Machine-learning estimates, not calculations

{"compound": "P6/mmm YB2(11-20)/Pm-3m ScF3(110)", "method": "estimated r2SCAN+rVV10", "remark": "this method failed a lab check: work of separation", "work of separation [J/m²]": 1.73}
{"compound": "Cmcm TaB(010) on Pnma Co2Si(001)", "method": "estimated r2SCAN+rVV10", "work of separation [J/m²]": 5.13}
{"compound": "Fm-3m TbAs(100) on Fd-3m SrPd2(111)", "method": "estimated r2SCAN+rVV10", "work of separation [J/m²]": 1.47}
{"compound": "P2_1/m Pt6Si5(001)/Fm-3m LiCl(100)", "method": "estimated r2SCAN+rVV10", "remark": "this method failed a lab check: work of separation", "work of separation [J/m²]": 0.37}
{"compound": "Pm-3m LaPb3(100)/I4/mmm Na2HgO2(001)", "method": "estimated r2SCAN+rVV10", "remark": "this method failed a lab check: work of separation", "work of separation [J/m²]": 1.25}
{"compound": "Fm-3m Au(100) on R32 Ni3Se2(01-12)", "method": "estimated r2SCAN+rVV10", "work of separation [J/m²]": 1.02}
{"compound": "I-4 Ni3P(100)/I4/mmm MoSi2(001)", "method": "estimated r2SCAN+rVV10", "work of separation [J/m²]": 3.59}
{"compound": "Fm-3m NaCl(100)/P4/nmm AgLaOS(102)", "method": "estimated r2SCAN+rVV10", "work of separation [J/m²]": 0.69}